Estimated by a model fitted to DFT

When orthorhombic Sr3Sn2O7(100) grown on half-Heusler LiZnP(110) is calculated with surrogate r2SCAN+rVV10, the work of separation W_sep is 0.78 J/m2.
When orthorhombic CrB(021) grown on trigonal BeF2(10-10) is calculated with surrogate r2SCAN+rVV10 (remark: this method failed a lab check: work of separation), the work of separation W_sep is 0.79 J/m2.
We ran surrogate r2SCAN+rVV10 on P6322 Ni3N(0001) on Fm-3m HoS(100) and found that its work of separation W_sep is 2.47 J/m2.
We ran surrogate r2SCAN+rVV10 on the Re(0001)–MgAl2O4(001) (spinel type) interface (remark: this method failed a lab check: a work of adhesion's change between two substrates) and found that its work of separation W_sep is 0.9 J/m2.